| Crystal | Space group | Functional | Remark | Highest zone-center phonon frequency [cm-1] |
|---|---|---|---|---|
| YF₃ (yttrium trifluoride) | P3̄c1, no. 165 | ML-r2SCAN | without LO-TO splitting | 480 |
| Ca₅Ta₄O₁₅ | P3̄m1, no. 164 | ML-HSE06 | without LO-TO splitting | 921 |
| Y₄GeO₈ | Pnma, no. 62 | ML-PBE0 | without LO-TO splitting | 808 |
| Ra₁₂LaY₇F₄₈ | P1, no. 1 | ML-r2SCAN | without LO-TO splitting | 454 |
| LiZnAlTe₃ | Cc, no. 9 | ML-r2SCAN | without LO-TO splitting | 369 |
| LiTa₃O₈ | Fm3̄m, no. 225 | ML-r2SCAN | without LO-TO splitting | 915 |
| In₂Si₂GeSe₅ | P2, no. 3 | ML-r²SCAN+rVV10 | without LO-TO splitting | 506 |
| Na2ZrTi3As6O24 | R-3c | ML-r2SCAN | without LO-TO splitting | 1018 |
| C₂₆H₃₄N₈NiO₆S₂ | P1̄, no. 2 | ML-r²SCAN+rVV10 | without LO-TO splitting | 3426 |
| VGaO4 | I-43m | ML-r²SCANh | without LO-TO splitting | 1056 |
| Hf₂Be₃As₂SN₂ | P1̄, no. 2 | ML-r²SCANh | without LO-TO splitting | 860 |
| Ca₂CuO₂F₂ | I4/mmm, no. 139 | ML-r2SCAN | without LO-TO splitting | 571 |
| LaPt₂B₂C (lanthanum platinum borocarbide) | I4/mmm, no. 139 | ML-r2SCAN | without LO-TO splitting | 1317 |
| MgTaCoZn | F4̄3m, no. 216 | ML-r²SCANh | without LO-TO splitting | 321 |
| Eu2Tc2O7 | P3m1 | ML-PBEsol+U | without LO-TO splitting | 736 |
| ThHf8Se18 | R-3m | ML-r²SCAN+rVV10 | without LO-TO splitting | 235 |